- Ca<sub>2</sub>CoNpO<sub>6</sub> (P2<sub>1</sub>/c): ML-r2SCAN+U+rVV10 formation energy -2.88 eV per atom
- Al<sub>2</sub>O<sub>3</sub>/Hf<sub>3</sub>Cu interface, interfacial oxygen 2 nm⁻²: ML-r²SCAN (remark: a learned potential made the glass; this method failed a lab check) effective work function 3.71 eV
- ordered AgHg<sub>2</sub>BSe<sub>0.5</sub>S<sub>3.5</sub> (I-42m), S<sub>B</sub> defect: ML-r2SCAN+rVV10 with HSE06 band edges (remark: further charges may be stable) donor level (0/1+) above E<sub>v</sub> 0.75 eV
- CeTeSe (P4/nmm): ML-PBEsol resistivity ρ at 300 K 38.0 μΩ cm